Estimates for ideal, clean interfaces

NbIr (101) [P4/mmm]/PbZrO3 (011) [Pbam] junction
functional: estimated r2SCAN+rVV10
remark: this method failed a lab check: work of separation
separation work: 2.19 J/m²